Learned estimates of DFT results for possibly hypothetical materials (not calculations).

ZnO/Al0.3125Ga0.6875N on GaN(0001) by ML-HSE06 + spin-orbit coupling (remark: this method failed a lab check) → valence band offset (ZnO relative to Al₀.₃₁₂₅Ga₀.₆₈₇₅N) 0.3 eV
tetragonal Ru₂Ni₂ScY(001) slab [P-4m2] by ML-r²SCAN → surface energy γ 1.7 J m⁻²
orthorhombic Nb₄ScN₅ [Immm] by ML-r²SCAN → shear modulus μ 166 GPa
hexagonal Ag₃CuIn₄Ca₄Sr₄ [P-62m] by ML-r²SCAN → predicted band gap 0.0 eV
K2Na4Ti3Cl15 [P-1] by ML-r2SCAN+U+rVV10 → CBM effective mass 14 m0
hexagonal Ni₅Ge₃ [P6₃/mcm], Ge–Ni antisite pair, charge: 0 by ML-r²SCAN → close anti-site pair energy 1.9 eV
cubic aluminum antimonide (110)/cubic cesium bromide (110) stack, lattice match 2 by ML-r2SCAN+rVV10 with HSE06 band edges → valence band offset (AlSb relative to CsBr) 2.9 eV
glassy Te₀.₅₅In₀.₄₅ by ML-r2SCAN+rVV10 (remark: a learned potential made the glass) → density 5.8 g/cm^3